{"formula": "Y2Pt9Ga16", "sg": "Immm", "xc": "ML-r2SCAN", "binding energy per atom relative to free atoms (SOC included) [eV/atom]": 4.4}
{"formula": "Y2FeAlO6", "sg": "R-3", "case": "temp. 300 K", "xc": "ML-r2SCAN+U", "coherence contribution to lattice thermal conductivity in percent": 20}
{"formula": "CrGeTe3", "sg": "R-3", "case": "at 300 K", "xc": "ML-r2SCAN+rVV10", "anharmonic linewidth/frequency (heat-capacity-weighted, %)": 0.7}
{"formula": "K2YScSnS6", "sg": "I4_1/amd", "xc": "ML-r2SCAN + SOC", "valence-band spin splitting Δv [meV]": 0.0}
{"formula": "MgZn4Co6O16", "sg": "Cm", "xc": "ML-r2SCAN+U shifted to the HSE06 gap", "birefringence Δn at long wavelengths": 0.25}
{"formula": "MgCu2InSe4", "sg": "I-42m", "xc": "ML-r2SCAN+rVV10", "longitudinal speed of sound [km/s]": 4.0}
{"formula": "CaSr2PtAl3Si2", "sg": "Amm2", "xc": "ML-r2SCAN", "light transmittance τv of a 10 nm layer [%]": 23}
{"formula": "Gd4IrRuRh4", "sg": "I4/mmm", "xc": "ML-r2SCAN", "ε″(633 nm)": 18}
{"formula": "ErPdCa", "sg": "P-62m", "xc": "ML-r2SCAN", "ε2 at 0.5 eV excluding the intraband (Drude) term": 69}
{"formula": "Zn3La7O13F", "sg": "R3c", "xc": "ML-r2SCAN", "splitting of the top two valence bands [eV]": 0.00}
{"formula": "Rb2(SH)Cl", "sg": "P4/nmm", "xc": "ML-r2SCAN+rVV10 shifted to the HSE06 gap", "photovoltaic efficiency limit of a 0.5 μm film from direct optical transitions [%]": 0}
{"formula": "Mg3SnNi4", "sg": "P4/mmm", "xc": "ML-r2SCAN", "ε2 at 1.25 eV excluding the intraband (Drude) term": 12}
{"formula": "LaGaPt", "sg": "Cmcm", "xc": "ML-r2SCAN", "predicted SOC-corrected band gap [eV]": 0.0}
{"formula": "Na2CuZnF6", "sg": "P2_1/c", "xc": "ML-r2SCAN shifted to the HSE06 gap", "refractive index n (λ → ∞)": 1.45}
{"formula": "Y3NiPdAgIn3", "sg": "R3", "xc": "ML-r2SCAN", "R(633 nm) [%]": 55}
{"formula": "NH4Fe(HVO4)2", "sg": "P-1", "xc": "ML-r2SCAN+U", "energy offset ΔE to the next same-spin valence band [eV]": 0.03}